Surrogate-model predictions

Calculations on migration of the ruthenium interstitial in hafnium oxide [Pca2₁] (polar orthorhombic, q=+2) with estimated r2SCAN yield a migration barrier of 3.11 eV.
With ML-predicted r2SCAN, we obtain for the beryllium–vacancy pair moving on the boron sublattice in boron nitride [F4̄3m] (zinc-blende, q=-4) a migration barrier of 3 eV.
With estimated HSE06, we obtain for the boron–vacancy pair moving on the zirconium sublattice in zirconia [P4₂/nmc] (tetragonal, q=-5) a migration barrier of 2.38 eV.
With surrogate r2SCAN, we obtain for W migration by the interstitial mechanism in InP [F-43m] (zinc-blende, charge +1) a migration barrier of 1.03 eV.